Estimated by a model fitted to DFT

With estimated HSE06, we obtain for interstitial N in the first coordination shell of an extra Mn atom between lattice sites in monoclinic HfO2 a binding energy at E_F = the conduction band's bottom of -0.11 eV.